# Approximate values from a learned model for materials that may not exist

With ML-DFT-r2SCAN, we obtain for Lu2HgO (space group Cmcm) a formation energy per atom of -1.9 eV atom⁻¹.
Calculations on amorphous Y39Fe35Na26 oxide with ML-DFT-r2SCAN (remark: a learned potential made the glass) yield an ε(0) of 14.
With ML-r2SCAN+rVV10, we obtain for Im-3m Mo(110) on I-42d ZnGeP2(110) (remark: this method failed a lab check) a separation work of 3.2 J/m^2.
Calculations on the (001) surface of SrSnO2 (space group P2/m) with ML-DFT-r2SCAN yield a valence band maximum below the vacuum level of 5.3 eV.
With ML-DFT-r2SCAN, we obtain for Cu with Te in solid solution (550 K) a grain boundary segregation free energy of -0.9 eV.
With ML-DFT-r2SCAN, we obtain for IrLaAu2 (space group Fm-3m) a compression modulus of 124 GPa.
Calculations on a N substitutional on Se in Cu₂Al₂Se₃S (space group C2, No. 5) with an ML model of the study of a defect (r2SCAN, against HSE06's band edges) (remark: further charges may be stable) yield a defect formation energy (DFE) with EF at the center of the band gap, under defect-favoring growth conditions of 1.6 eV.
With ML-DFT-r2SCAN, we obtain for Ni₀.₇₃Zr₀.₀₈Si₀.₁₁B₀.₀₈ metallic glass (remark: a learned potential made the glass) a formation energy per atom (E_form) of -0.3 eV atom⁻¹.
With ML-r2SCAN+rVV10, we obtain for RbTlI₂O₈ (space group P1̄, No. 2) an average electron effective mass of 0.8 m_e.
Calculations on the SrPtAl₃ (100) surface (space group Pnma, No. 62) with ML-DFT-r2SCAN yield a vacuum work function of 3.6 eV.
Calculations on the LaAg₂Se₂ (151) surface (space group Cmcm, No. 63) with ML-r2SCAN+rVV10 yield a surface energy of 0.7 J/m^2.
Calculations on the rock-salt TbN(100)/orthorhombic Sr₂Ta₂O₇(010) heterojunction with ML-r2SCAN+rVV10 with HSE06 band edges (remark: 4f levels left out) yield a ΔEv (TbN relative to Sr₂Ta₂O₇) of 3.7 eV.
With ML-DFT-r2SCAN, we obtain for a dilute Fe solute in fcc gallium an E_sol relative to the pure solute element of 0.3 eV.
Calculations on a U monovacancy in Ca₂MgUO₆ (space group P2₁/c, No. 14) with ML-r2SCAN with HSE06 band edges (remark: further charges may be stable) yield an acceptor level (0/1−) above Ev of 2.0 eV.
With ML-HSE06 + spin-orbit coupling, we obtain for the junction between Al₀.₁₂₅Ga₀.₈₇₅Sb and In₀.₂₅Al₀.₇₅As on a (110) InP substrate (remark: this method failed a lab check) a ΔEv (Al₀.₁₂₅Ga₀.₈₇₅Sb relative to In₀.₂₅Al₀.₇₅As) of 1.2 eV.
Calculations on the junction between MgS₀.₃₁₂₅Te₀.₆₈₇₅ and In₀.₂₅Al₀.₆₂₅Ga₀.₁₂₅As₀.₃₁₂₅Sb₀.₆₈₇₅ on a (001) GaSb substrate with ML-HSE06 + spin-orbit coupling (remark: this method failed a lab check) yield a ΔEv (MgS₀.₃₁₂₅Te₀.₆₈₇₅ relative to In₀.₂₅Al₀.₆₂₅Ga₀.₁₂₅As₀.₃₁₂₅Sb₀.₆₈₇₅) of -1.2 eV.
With ML-r2SCAN+rVV10, we obtain for La5Sb4P (space group R-3m) a formation energy per atom of -1.5 eV atom⁻¹.
With an ML model of a dielectric-dependent hybrid + spin-orbit coupling, we obtain for the junction between LaScO₃ and NaNbO₃ on a (001) Ba₀.₅Sr₀.₅TiO₃ substrate (remark: this method failed a lab check) a ΔEc (NaNbO₃ relative to LaScO₃) of -3.0 eV.
With ML-DFT-r2SCAN, we obtain for a neutral C monovacancy in Sc₅CSe₂ (space group Pbam, No. 55) (C-rich) an E_f of 2.4 eV.
With ML-HSEsol, we obtain for Rb3Na3Y2In4O12 (space group C2/m) a formation energy per atom of -2.1 eV atom⁻¹.
Calculations on Gd on the K site in KGdHfO₄ (space group Pnma, No. 62) with ML-r2SCAN with HSE06 band edges (remark: further charges may be stable) yield an acceptor level (0/1−) above Ev of 5.2 eV.
With ML-DFT-r2SCAN, we obtain for SrAu3Sn3 (space group Pmmn) a shear modulus μ of 19 GPa.
With ML-r2SCAN+rVV10, we obtain for amorphous Zn89P11 oxynitride with 77% N (remark: a learned potential made the glass) a formation energy per atom (E_form) of -0.6 eV atom⁻¹.
Calculations on BaCd₂Te₃ (space group Cc, No. 9) with ML-r2SCAN+rVV10 yield a compression modulus of 31 GPa.
Calculations on KHfS2F (space group P21/m) with ML-DFT-r2SCAN yield an average electron effective mass of 0.7 m_e.
With ML-DFT-r2SCAN, we obtain for Ba₂AlF₇ (space group P6₃/mmc, No. 194) a shear modulus μ of 27 GPa.
With ML-r2SCAN+rVV10 with HSE06 band edges, we obtain for a cubic SrPd₂(110)/cubic MgS(100) stack, fit 2 (remark: this method failed a lab check) an n-type Schottky barrier height of 1.3 eV.
With ML-r2SCAN+rVV10, we obtain for amorphous aluminum hafnium silicon oxynitride (Hf/(Al+Hf+Si) = 0.23, Si/(Al+Hf+Si) = 0.06, N/(N+O) = 0.5) (remark: a learned potential made the glass) an E-modulus of 182 GPa.
With ML-r2SCAN+rVV10 with HSE06 band edges, we obtain for the rhombohedral RbDyO₂(0001)/trigonal MgAl₂C₂(0001) heterojunction (remark: 4f levels left out) a ΔEv (RbDyO₂ relative to MgAl₂C₂) of 1.4 eV.
Calculations on a-Si₀.₆₅Na₀.₂Ta₀.₀₈Ti₀.₀₇O₁.₇₄ with ML-DFT-r2SCAN (remark: a learned potential made the glass) yield a predicted band gap Eg including band-tail states of 3.4 eV.
Calculations on a fcc Ag(111)/orthorhombic BaCu₂Se₂(100) stack with ML-r2SCAN+rVV10 with HSE06 band edges (remark: this method failed a lab check) yield an n-type Schottky barrier height of 1.0 eV.
With ML-DFT-r2SCAN, we obtain for ScPO₃ (space group Pnma, No. 62) (temperature: 300) a directionally averaged lattice thermal conductivity κl at 300 K for a monoisotopic composition (Peierls–Boltzmann equation, r2SCAN) of 8 W/mK.